{"compound": "CdIn2SiAs4", "space_group": "I-42m, No. 121", "system": "As on the In site (As_In)", "method": "ML-r2SCAN with HSE06 band edges", "remark": "further charges may be stable", "donor level (+1/0) above E_v [eV]": 0.69}
{"compound": "Ca2LaAgS4", "space_group": "P2/m, No. 10", "system": "Pa atom occupying a Ca lattice site (Pa_Ca)", "method": "ML-r2SCAN+rVV10 with HSE06 band edges", "remark": "further charges may be stable", "donor level (+1/0) above E_v [eV]": 1.97}
{"compound": "HfP2S6", "space_group": "Fdd2", "system": "F on S's site", "method": "ML-HSE06 hybrid DFT", "remark": "further charges may be stable", "donor level (+1/0) above E_v [eV]": 1.46}
{"compound": "Sr2OSe", "space_group": "P4/nmm, No. 129", "system": "Se vacancy (V_Se)", "method": "ML-DD-RSH-CAM", "remark": "further charges may be stable", "donor level (+1/0) above E_v [eV]": 3.37}